## orthorhombic SrRuO3(010) on emplectite BiCuS2(001)
ML-r2SCAN+rVV10 results
remark: this method failed a lab check
work of separation: 1.19 J/m²